a cubic SrTiO3 (100)/cubic FeNi3 (110) junction, coincidence cell 2 was studied in ML-r²SCAN+rVV10, where its shortest distance across equals 1.89 Å. tetragonal Mo2SbO6 in P42nm was studied in ML-r²SCAN+U shifted to the HSE06 gap, where its refractive index at 589 nm (along c) equals 2.27.